Estimates, from a fitted model

For each compound: ML-estimated Debye temperature [K]; ML-estimated thermal conductivity [W/(m K)]; ML-estimated Young's modulus [GPa]; ML-estimated incompressibility [GPa]; ML-estimated volume per atom [Å³ per atom]
LaAu4Si: 176, 14.9, 84, 118, 19.5
Te4N: 150, 1.34, 37.1, 28.7, 28
Ta0.95V0.05Ag0.3S2: 240, 1.88, 95, 84, 18.9
Na2MgC: 398, 6.5, 50, 37.1, 19.3
HfSi0.95Ge0.05Te: 251, 19.0, 102, 45.2, 22
CsCo2P2: 301, 15.4, 98, 56, 19.9
CaScTi: 283, 10.9, 53, 43.6, 27
Ta3AsTe3: 201, 1.75, 89, 59, 24
AlSiAg3: 253, 31.2, 97, 100, 16.6
HfS1.4Co0.6: 332, 6.2, 173, 124, 16.4
Yb4P3: 253, 2.17, 94, 76, 23
Ti1.9V0.1Pt3.5S2: 236, 2.35, 143, 177, 15.7
Fe6Cr6C: 525, 4.45, 264, 210, 11.1
AgPd7: 276, 75, 137, 177, 15.0
MnZn2Sr2P2O2 (I4/mmm): 289, 2.39, 115, 71, 16.8
NaMgP: 432, 4.54, 63, 42.5, 21